Surrogate-model predictions

At the surrogate HSE level, K on Hf's site next to Ta on Hf's site in HfO2 in Pca21 (remark: shallow levels aren't counted) shows a transition level ε(5-/6-) measured from the VBM of 5.74 eV.